cubic calcium diazenide in No. 227 by ML-r2SCAN meta-GGA -> room-temperature resistivity 50 μΩ cm
orthorhombic CoN4NbSr3 in No. 19, (001) slab, from the bulk band edges by ML-r2SCAN meta-GGA -> valence band maximum below the vacuum level 2.29 eV
hexagonal AlNiO7Tb3 in No. 173, at T = 300 K by ML-r²SCAN+U -> isotope-pure lattice thermal conductivity (LTC) 2.89 W/m·K
In0.5Al0.125Ga0.375Sb/Al0.125Ga0.875Sb interface grown on InAs(001) by ML-HSE06 + SOC (remark: this method failed a lab check) -> conduction band step from the first layer to the second layer 0.09 eV